Machine-learning estimates, not calculations

the Mo₃B₂(110)/CuInTe₂(110) interface was studied in ML-estimated r2SCAN+rVV10 (remark: this method failed a lab check: work of separation), where its work of separation equals 2.52 J/m².
the NbP(101)/Na₂PtO₂(010) interface was studied in ML-estimated r2SCAN+rVV10 (remark: this method failed a lab check: work of separation), where its work of separation equals 1.32 J/m².